Machine-learning estimates, not calculations

## CaAgAs(101̄0) [P6̄2m] on top of BeSe(111)A [F4̄3m]
surrogate r²SCAN+rVV10 results
work of separation W_sep: 1.2 J/m2

## I4/mmm Hf3Te2(001) on P6/mmm ScB2(0001)
surrogate r²SCAN+rVV10 results
work of separation W_sep: 1.8 J/m2